Surrogate-model predictions

| Compound | Method | Remark | Work of separation [J/m²] |
|---|---|---|---|
| orthorhombic CaCl$_{2}$ (110) with a hexagonal Re (0001) overlayer | ML-predicted r2SCAN+rVV10 | this method failed a lab check: work of separation | 0.4 |
| cubic HfRu (100) with a tetragonal Ba$_{2}$Nb$_{5}$O$_{9}$ (001) overlayer | ML-predicted r2SCAN+rVV10 | - | 2.4 |
| body-centered cubic Ta (100) with a cubic TiIr$_{3}$ (111) overlayer | ML-predicted r2SCAN+rVV10 | - | 5.2 |
| cubic V$_{3}$Si (111) with a hexagonal YGa$_{2}$ (0001) overlayer | ML-predicted r2SCAN+rVV10 | - | 3.2 |
| hexagonal WC (10$\bar{1}$1) with a MAX-phase Ti$_{2}$GaN (10$\bar{1}$1) overlayer | ML-predicted r2SCAN+rVV10 | - | 3.6 |
| palmierite-type Ba$_{3}$V$_{2}$O$_{8}$ (0001) with a hexagonal NbN (10$\bar{1}$0) overlayer | ML-predicted r2SCAN+rVV10 | this method failed a lab check: work of separation | 0.5 |
| spinel MgSc$_{2}$S$_{4}$ (110) with a tetragonal TaRu (101) overlayer | ML-predicted r2SCAN+rVV10 | this method failed a lab check: work of separation | 1.7 |
| R-3m Sb(0001) on P63mc ZnS(0001)A | ML-predicted r2SCAN+rVV10 | this method failed a lab check: work of separation | 0.5 |